Estimates, from a fitted model

# ML-estimated transverse velocity [km/s]; ML-estimated average atomic volume [Å³ per atom]; ML-estimated Debye temperature [K]; ML-estimated melting point [K]; ML-estimated enthalpy of formation [eV/atom]
Ge0.8352Si0.0348Mn0.05Sb0.08Te = 1.8 27.9 198 793 -0.20
Sr3Hf3C = 1.8 29.8 178 1360 -0.18
TbAsPt = 2.1 20.1 241 1891 -1.26
Zr3FeSi2 = 3.8 17.14 446 2101 -0.81
Sr6AgSn2P7 = 2.7 26.3 286 1475 -0.97
Fe1.5Mn1.5Ge0.88Sb0.12 = 2.8 12.90 381 1379 -0.16
GePt2Br6 = 1.3 28.1 133 577 -0.50
CaYCl5 = 2.1 29.4 223 917 -2.64
ScMo2 = 2.7 17.98 352 2212 -0.06
Cu2Ga0.08Ge0.92Se3 = 2.0 21.7 240 989 -0.31